Estimates from a network trained on simulations for real and hypothetical materials (not calculations)

| crystal | space group | functional | maximum longitudinal piezoelectric coefficient e33* [C m⁻²] |
|---|---|---|---|
| Na2Hg3I8 | Cm | ML-r²SCAN+rVV10 and r²SCAN | 0.19 |